ML estimates (not simulated directly)

crystalline Ti3Zn on amorphous ZrO2
functional: ML-r2SCAN
remark: a learned potential made the glass; this method failed a lab check
effective metal work function: 3.65 eV

crystalline Au3Cu on amorphous Al2O3 with 7 O/nm² between them
functional: ML-r2SCAN
remark: a learned potential made the glass; this method failed a lab check
effective metal work function: 6.49 eV

a-Al2O3 covered by Sn3Ta
functional: ML-r2SCAN
remark: a learned potential made the glass; this method failed a lab check
effective metal work function: 4.39 eV

a-SiO2 covered by Bi3Hf
functional: ML-r2SCAN
remark: a learned potential made the glass; this method failed a lab check
effective metal work function: 4.08 eV